Surrogate-model predictions for real and hypothetical materials

1. strontium pyroniobate [No. 63]: ML-DFT (r2SCAN) average linear thermal expansivity at T = 300 K 10.3 10⁻⁶/K
2. CuInSiS₄ [No. 82], Ni_Cu center, under the most favorable growth conditions for the defect: ML-r²SCAN with HSE06 band edges (remark: further charges may be stable) midgap formation energy 0.44 eV
3. Ni₅HfO₄(BO₃)₂ [No. 62], (110) facet: ML-r²SCAN+U VBM depth below vacuum 5.44 eV
4. TiS₂/1L-GaSe contact: ML-r²SCAN+rVV10 with HSE06 band edges (remark: this method failed a lab check) n-type Schottky barrier height 2.39 eV
5. PbBi₂Se₄ bilayer: ML-r²SCAN+rVV10 (remark: this method failed a lab check) work of adhesion (W_ad) 0.294 J/m²
6. CoAl(110) on Ta2O5(100) (B-type pentoxide structure): ML-r²SCAN+rVV10 (remark: this method failed a lab check) separation work 1.17 J/m²
7. La3Pd5Ge [Imma], neutral Pd vacancy, Pd-rich: ML-DFT (r2SCAN) ΔE_f 1.40 eV
8. Y3Mn5Ga3As6Rh9 [Pmm2]: ML-DFT (r2SCAN) E_form -0.80 eV/atom